Predictions of a model fitted to DFT for possibly hypothetical materials (not simulated directly).

Calculations on tetragonal Mg₅CBi₂ (space group I4̄m2) with ML-r²SCAN yield a phonon-limited resistivity at 300 K of 56 μΩ cm.
Calculations on orthorhombic HfMn₅VCo₅Ni₁₂ (space group Cmmm) with ML-r²SCAN yield a plasma frequency of 3.45 eV.
Calculations on Ag3PdF7 (space group Cm) with ML-r²SCAN yield a formation energy of -1.34 eV per atom.
With ML-r²SCAN, we obtain for tetragonal HfAl₄Cu₂Te₉ (space group P4) a mean linear thermal expansion at 300 K of 10.3 ppm/K.
Calculations on the (202̄1) hexagonal LuCd₂ surface (space group P6/mmm) with ML-r2SCAN+rVV10 yield a work function of 3.81 eV.
Calculations on tetragonal CdBBi₂O₈ (space group I4̄) with ML-HSE06 yield an estimated band gap of 0.00 eV.
Calculations on a neutral O vacancy in Ba2MgScAsO3 (space group P4/nmm) (O-rich) with ML-r²SCAN yield a formation energy of 6.61 eV.
Calculations on orthorhombic YNiSi₂ (space group Cmcm) with ML-LDA yield a shear modulus of 73 GPa.